Formula, Space group, System, Theory, Remark, Result
Ta2TiSe6, "C2/m, No. 12", (100) slab, ML-RPBE, -, H adsorption energy (RPBE) 0.75 eV
Ga4LaNaS8, "Fddd, No. 70", Mg_{Ga}, ML-DFT-HSE06, further charges may be stable, trap level Et − Ev (-/0) 0.48 eV
ZrMg2, P6222, (0001) surface, ML-DFT-r2SCAN, -, vacuum work function 3.82 eV
1L-SnO/Cu(100) interface, -, -, ML-r2SCAN+rVV10, -, unrelaxed W_sep 1.24 J/m2